Estimated by a model fitted to DFT

monoclinic hafnium(IV) oxide in P21/c, pair made of interstitial H and a B-for-Hf substitution (H_i–B_Hf); ML-estimated DFT-HSE06 (remark: shallow levels aren't counted); (+2/+1) CTL above the VBM: 0.44 eV